Output of a DFT surrogate for known or invented materials (not simulated directly).

| Crystal | Space group | Theory | Remark | Result |
|---|---|---|---|---|
| AgCuNbTmO5 | No. 63 | ML-r2SCAN and HSE06 | - | static dielectric constant 19.4 |
| P212121 BaGeO3(001) with an I4/mmm ZrAl3(001) overlayer | - | ML-r2SCAN+rVV10 | this method failed a lab check | work of separation 0.91 J/m² |
| interface of β-Al1.25In0.5Ga0.25O3 with β-(Al0.25Ga0.75)2O3 (substrate: β-Al0.25Ga1.75O3(−201)) | - | an ML model of a dielectric-dependent hybrid + SOC | this method failed a lab check | hole barrier from the first layer into the second 0.15 eV |
| SnNi5Cu4La2Ge4(1 0 1) | No. 12 | ML-r2SCAN meta-GGA | - | surface energy 1.25 J/m² |
| Sc3GaO6 | Cmc21 | ML-r2SCAN meta-GGA | - | mean lattice thermal conductivity with one isotope of each element at 300 K by the Boltzmann equation in r2SCAN 4.5 W/(m K) |
| ruthenium gold germanide RuAuGe3 | No. 3 | ML-r2SCAN meta-GGA | - | formation energy -0.05 eV per atom |
| TiAl(101) on γ-LiAlO2-structured LiAlO2(100) | - | ML-r2SCAN+rVV10 with HSE06 band edges | - | electron barrier 2.07 eV |
| intermetallic MnGaCu14(1 1 1) | No. 139 | ML-RPBE | - | adsorption energy of H by RPBE -0.20 eV |